tetragonal Ta$_{5}$Fe (space group P4/mmm), (113) slab by ML-r2SCAN => surface energy 2.81 J/m2